Approximate values from a learned model for real and hypothetical materials (not first-principles results)

ML-r2SCAN run on orthorhombic F₃NPr₂ (space group Ibam, orthorhombic) finished: mh* = 2.17 m_0
ML-r²SCAN+rVV10 run on orthorhombic BrClOOs (space group Imm2, orthorhombic) finished: mh* = 0.39 m_0
ML-r2SCAN run on monoclinic BaO₉TeW₂ (space group P2₁, monoclinic) finished: mh* = 6.4 m_0
ML-r2SCAN run on triclinic BrCs₂Cu₂F₈Sb (space group P1, triclinic) finished: mh* = 9.3 m_0